# Approximate values from a learned model for possibly hypothetical materials (not simulated directly)

## BaRhTaIn in R3m
ML-r2SCAN meta-GGA results
Drude plasma frequency: 2.8 eV

## Ti3Pt5/GaAs(001) metal-semiconductor junction
ML-r2SCAN meta-GGA results
interfacial energy per unit area (γ_int): 1.0 J/m2

## LaInO3(110) (Pnma) grown on Al2O3(01-12) (R-3c)
ML-r2SCAN+rVV10 with HSE06 band edges results
hole barrier from LaInO3 into Al2O3: 0.6 eV

## Fm-3m Co2MnSn(110) on I-42d CuAlS2(101)
ML-r2SCAN+rVV10 results
remark: this method failed a lab check
work of separation W_sep: 1.4 J/m2

## Sc3CS2 in P-3m1
ML-r2SCAN+rVV10 results
bulk modulus K: 125 GPa

## BaSi6N8 in Imm2, (010) surface plane, from the bulk band edges
ML-HSE06 hybrid DFT results
ionisation energy: 6.5 eV

## LiTaO3 in R3c, Li vacancy migration, ion charge: 1, path: the easiest
ML-r2SCAN on a learned potential's paths results
Em: 1.4 eV

## Ni2Zn3Si in Fd-3m, (100) surface plane
ML-RPBE results
O adsorption energy (RPBE): 0.1 eV